Surrogate-model predictions

Task: estimate the estimated HSE06 result for the F_O–Zn_Zr pair in baddeleyite (zirconia).
Answer: binding energy for neutral defects (positive means attraction) 4.55 eV

Q: What does surrogate HSE06 give for an oxygen monovacancy adjacent to a vanadium interstitial in ferroelectric orthorhombic hafnium oxide (remark: shallow levels aren't counted)?
A: The E(3-/4-) - E_VBM is 5.84 eV.

Q: What does ML-estimated HSE06 give for Sb on C's site next to interstitial N in 4H-SiC [P63mc] (remark: shallow levels aren't counted)?
A: The E(+/0) - E_VBM is 1.25 eV.